Learned estimates of DFT results for known or invented materials (not simulated directly)

We ran ML-r2SCAN+rVV10 with HSE06 band edges on the tetragonal CaHCl(001)/KLaSe2(10-14) (R-3m) interface and found that its valence offset (film less substrate) is -1.87 eV.